Properties predicted by machine learning

ML-HSE06+SOC gives the In$_{0.4375}$Ga$_{0.5625}$As–In$_{0.125}$Al$_{0.5}$Ga$_{0.375}$As heterointerface (substrate: In$_{0.5625}$Ga$_{0.4375}$As(110)) (remark: this method failed a lab check) a conduction band offset E$_{c}$(second layer) − E$_{c}$(first layer) of 0.49 eV.

ML-HSE06+SOC predicts that the Cd$_{0.75}$Mg$_{0.25}$S–GaAs$_{0.9375}$P$_{0.0625}$ heterointerface (substrate: Ge(110)) (remark: this method failed a lab check) has a conduction band offset E$_{c}$(second layer) − E$_{c}$(first layer) of 0.34 eV.